Estimates, from a fitted model

For each compound: ML-estimated average volume per atom [Å³]; ML-estimated formation enthalpy [eV/atom]
Rb$_2$PoCl$_6$ 30.5 -1.50
ThPd13 15.80 -0.25
USnS 23.0 -1.19
ThPt$_2$ 20.3 -1.21
Th$_2$Ti$_3$WO$_{13}$ 12.28 -3.33
PuZn 21.8 -0.31
orthorhombic K2URh3S6 (space group Fmmm) 21.6 -1.08
Rb$_{0.5}$K$_{1.5}$ThAs$_2$O$_8$ 16.03 -2.41